Throughout this document, values are a machine-learned model's estimates of what the named functional would produce, not calculations or measurements. Some random noise has been added.

For the interfacial segregation energy (energy at the preferred interface site, taking the semiconductor interior as zero) for the Hf interstitial sitting between the Al2Si2O7 film and the Ge (001) surface (remark: an idealized interface; a learned potential made the glass), the estimated DFT-r2SCAN value is -4.6 eV.
Next is substitutional In on the Si site at the buried interface of Ti2Pd3-covered Si (001) (remark: an idealized interface), where estimated DFT-r2SCAN puts the segregation energy (negative when the best interface site is more stable than a site inside the semiconductor) at -1.53 eV.
The estimated DFT-r2SCAN functional places the segregation energy (minimum dopant energy over interface sites minus its energy within the semiconductor) for an extra Zr atom between lattice sites at the boundary between Ge (001) and a film of W (remark: an idealized interface) at -2.3 eV.
Next is C on the Si sublattice located at the Si (001)/TiB boundary (remark: an idealized interface), where estimated DFT-r2SCAN puts the dopant segregation energy (positive if the dopant prefers the semiconductor interior to every interface site) at -1.0 eV.
[estimated DFT-r2SCAN] The interfacial segregation energy (energy at the preferred interface site, taking the semiconductor interior as zero) for interstitial Ta in the interfacial region of Mg/SiGe (110) (remark: an idealized interface) is -1.0 eV.
The table lists the estimated DFT-r2SCAN interface segregation energy for an extra Pt atom between lattice sites sitting between the ErBi film and the Si (110) surface (remark: an idealized interface) as -2.21 eV.
In the case of an interface between Sc5Si3 and Ge (001) containing vanadium at an interstitial site (remark: an idealized interface), the solute segregation energy (energy with the dopant at its preferred interface site less that with it in the semiconductor) from estimated DFT-r2SCAN is about -3.4 eV.
This section concerns Mg on a host lattice site at the interface that Si (110) forms with TaIr3 (remark: an idealized interface), whose interfacial segregation energy (energy at the preferred interface site, taking the semiconductor interior as zero) in estimated DFT-r2SCAN is about -3.2 eV.
Next is an interstitial C atom at the interface that Si (111) forms with LaGe (remark: an idealized interface), where estimated DFT-r2SCAN puts the best-site segregation energy at -2.5 eV.
Estimated DFT-r2SCAN predicts the best-site segregation energy for the Pt interstitial at the interface that Si (110) forms with Zr3Cu4Si2 (remark: an idealized interface) to be about -2.38 eV.
At the estimated DFT-r2SCAN level, the interfacial dopant segregation energy for the Mo3P/Si (111) interface with an interstitial Co atom (remark: an idealized interface) is about -2.02 eV.
At the estimated DFT-r2SCAN level, the dopant segregation energy (best interface site relative to the semiconductor interior, negative if the interface is preferred) for Si on the Ge sublattice in the interfacial region of Hf5Si3/Ge (111) (remark: an idealized interface) is -0.3 eV.
